Estimates, from a fitted model

Columns: ML-estimated average atomic volume [Å³/atom]; ML-estimated formation enthalpy [eV/atom]
Mg₂InPaO₆ (magnesium indium protactinium oxide) | 12.00, -3.01
rock-salt CaPo | 34.6, -1.58
KNp₂Te₆ (potassium neptunium telluride) | 32.8, -1.01
Eu₀.₁Ac₀.₉H₂ (europium actinium hydride) | 16.71, -0.67
Th₂Na₄W₃O₁₅ (thorium sodium tungsten oxide) (R-3c) | 14.04, -2.71
Th₃Hf₃Ga₂Si (thorium hafnium gallium silicide) | 23.4, -0.59
F₄Si₀.₆Th₀.₄ | 13.69, -3.76
NaUAlO7 | 14.60, -2.52